ML-r²SCAN gives a Ta3Ti electrode on HfSiO4 (remark: a learned potential made the glass; this method failed a lab check) an effective work function of 4.06 eV.